Properties predicted by machine learning for materials that may not exist (not simulated directly).

At the ML-r²SCAN level, La1 Ni3 Pt1 Si2 (space group Fmmm) shows a room-temperature resistivity of 36.8 micro-ohm cm.

According to ML-r²SCAN, Y3 Zn11 (space group Immm) has a room-temperature resistivity of 32.6 micro-ohm cm.

At the ML-r²SCAN level, ScV2Re3C4 (space group P63/mmc) shows a room-temperature resistivity of 55 micro-ohm cm.

According to ML-r²SCAN, Gd6 La5 (space group Cmmm) has a room-temperature resistivity of 123 micro-ohm cm.